Approximate values: calculated results with some random noise added.

Entry for magnesium occupying Ge or Si lattice sites at the interface of Si0.5Ge0.5 on (001)-oriented silicon (1.69×10¹⁴ cm⁻²) (remark: the alloy is an ordered stand-in): approximate DFT-HSE06 interfacial segregation energy relative to bulk Si0.5Ge0.5 = 0.10 eV.
For the Ga–K complex (Ga(Si)–K(i)) in α-quartz silicon(IV) oxide, the metastable trap level E_t − E_v (0/−) expected from approximate DFT-HSE06 is 7.38 eV.
In the case of C on O's site next to N on O's site in α-Al2O3 (R-3c), the pair binding energy (neutral defects, energy cost of separating the pair) from approximate DFT-HSE06 is about 2.27 eV.
Note on tetragonal CuAlSe2 (110) on top of cubic BP (110): electron barrier from BP into CuAlSe2 with approximate r²SCAN+rVV10 with HSE06 band edges is -0.38 eV.
Evaluating the lowest site segregation energy ΔE_seg for In solute in Ni at 550 K with approximate DFT-r2SCAN gives about -1.19 eV.
With approximate r²SCAN+rVV10 with HSE06 band edges, the electron barrier from MoS2 into GeS for a bilayer with GeS on top of MoS2 is 1.4 eV.
With exchange and correlation described by approximate DFT-HSE06, the site energy w.r.t. the main interface site (substituting for Ga, 4th GaSb atomic layer) for Si_Ga at the InAs/GaSb(001) interface (1.33×10¹⁴ cm⁻²) is 0.1 eV.
